Estimates from a network trained on simulations (not first-principles results).

## Li3InN2 (Ia-3)
ML-r2SCAN results
effective mass of holes: 1.41 mₑ

## (C2H5N4)(NSe3) (Amm2)
ML-r2SCAN+rVV10 results
effective mass of holes: 1.65 mₑ

## Ta3InBi6O18 (C2/m)
ML-r2SCAN+rVV10 results
effective mass of holes: 3.7 mₑ

## O7S3Si2Tb4 (I41/amd)
ML-r2SCAN results
effective mass of holes: 2.44 mₑ

## BaO6W2 (P1)
ML-r2SCAN+U results
effective mass of holes: 1.92 mₑ

## BiMnSbS4 (Cmc21)
ML-r2SCAN+rVV10 results
effective mass of holes: 1.89 mₑ

## Se7Th2Y (Pbcn)
ML-r2SCAN results
effective mass of holes: 0.36 mₑ

## LuAlO4 (I41/a)
ML-r2SCAN results
effective mass of holes: 3.05 mₑ